Surrogate-model predictions

Formula, Functional, Remark, Work of separation [J/m²]
P63/mmc WB2(0001) on Pm-3m NdB6(111), surrogate r2SCAN+rVV10, -, 3.87
Cu (110)/RhF3 (10-14), surrogate r2SCAN+rVV10, this method failed a lab check: work of separation, 2.51
Fm-3m Pt(110) on R32 Ni3Se2(01-12), surrogate r2SCAN+rVV10, -, 2.49
YAg (111)/Ni3P (110), surrogate r2SCAN+rVV10, -, 2.75